Properties predicted by machine learning for materials that may not exist (not first-principles results)

Sr2CuHgO4 in P4/mmm, (102) surface / ML-DFT (r2SCAN) / surface energy 0.8 J/m²
Sr$_4$Ca$_4$Ti$_3$Si$_5$O$_{24}$ in P1, triclinic, (100)-oriented surface / ML-DFT (r2SCAN) / surface energy 1.1 J/m²
Mg$_{16}$GaGe$_7$Se$_{32}$ in P$\bar{4}$3m, cubic, (100)-oriented surface / ML-DFT (PBEsol) / surface energy 0.3 J/m²
NiZnGe in P4/nmm, (112) surface / ML-DFT (r2SCAN) / surface energy 1.1 J/m²
strontium orthoborate in R$\bar{3}$c, rhombohedral, (10$\bar{1}$4)-oriented surface / ML-DFT (r2SCAN) / surface energy 0.8 J/m²
TaRe2Fe in C2/m, (201) surface / ML-DFT (r2SCAN) / surface energy 3.1 J/m²
Cs$_2$CoTe$_4$Au$_4$ in C2/m, monoclinic, (42$\bar{3}$)-oriented surface / ML-DFT (r2SCAN) / surface energy 0.2 J/m²
TiTaZn$_4$ in Cmmm, orthorhombic, (131)-oriented surface / ML-DFT (r2SCAN) / surface energy 1.8 J/m²
Zr$_4$AlPt in I422, tetragonal, (100)-oriented surface / ML-DFT (r2SCAN) / surface energy 1.9 J/m²
barium zirconate in P6$_3$/mmc, hexagonal, (0001)-oriented surface / ML-DFT (r2SCAN) / surface energy 1.2 J/m²
SnGe3O8 in P3221, (0001) surface / ML-DFT (PBEsol) / surface energy 0.8 J/m²
CdIn$_2$PtSe$_5$ in I$\bar{4}$, tetragonal, (103)-oriented surface / ML-r²SCAN+rVV10 / surface energy 0.5 J/m²
MnGe3 in Fm-3m, (211) surface / ML-DFT (r2SCAN) / surface energy 0.6 J/m²
BaY$_2$S$_4$ in Cmce, orthorhombic, (112)-oriented surface / ML-DFT (r2SCAN) / surface energy 0.6 J/m²
PuZr$_5$C$_2$N$_4$ in P2$_1$/m, monoclinic, (10$\bar{1}$)-oriented surface / ML-DFT (r2SCAN) / surface energy 1.5 J/m²
LiCuCdGeS$_4$ in Pc, monoclinic, (010)-oriented surface / ML-DFT (r2SCAN) / surface energy 0.3 J/m²
YbHoAl4S8 in P-1, (101) surface / ML-DFT (r2SCAN) / surface energy 0.5 J/m²
In$_4$SCl$_3$ in Pm$\bar{3}$m, cubic, (111)-oriented surface / ML-r²SCAN+rVV10 / surface energy 0.2 J/m²
TiOs6Mn in R-3m, (41-50) surface / ML-DFT (PBEsol) / surface energy 3.2 J/m²
Y3Pt4Au4 in Immm, (114) surface / ML-DFT (r2SCAN) / surface energy 1.2 J/m²
Li$_5$Co$_2$Ni$_4$Ag$_5$O$_{16}$ in P1, triclinic, (10$\bar{4}$)-oriented surface / ML-DFT (r2SCAN) / surface energy 1.1 J/m²
Zr2VAgN in P4/mmm, (001) surface / ML-DFT (r2SCAN) / surface energy 1.9 J/m²
ReTeSe in F-43m, (111) surface / ML-DFT (r2SCAN) / surface energy 0.7 J/m²
NAlSi in Pnma, (112) surface / ML-DFT (r2SCAN) / surface energy 1.3 J/m²